Surrogate-model predictions

Formula	Theory	Ideal work of separation (W_sep) [J/m2]
Re(10-10) (P63/mmc)/Pt(111) (Fm-3m)	estimated r²SCAN+rVV10	5.35